| formula | space group | system | theory | median MFP of heat-carrying phonons [nm] |
|---|---|---|---|---|
| Lu2InIrO8 | Cmmm | at 300 K | ML-DFT-r2SCAN | 48 |
| AlAsTeZn | P2$_1$, no. 4 | calculated at 300 K | ML-DFT-r2SCAN | 204 |
| InAsSe2 | R3m | at 300 K | ML-r2SCAN+rVV10 | 5.6 |
| Al2CrSiO6 | R3m | at 300 K | ML-r2SCAN+U | 60 |
| CdCs$_2$O$_4$Sn | I-4, no. 82 | calculated at 300 K | ML-DFT-r2SCAN | 9.3 |
| AgAsBeO$_4$ | I-4, no. 82 | calculated at 300 K | ML-DFT-r2SCAN | 23.1 |
| SrNiO2 | Cmcm | at 300 K | ML-DFT-r2SCAN | 11.7 |
| Cu$_4$HfTe$_4$ | P-43m, no. 215 | calculated at 300 K | ML-r2SCAN+rVV10 | 82 |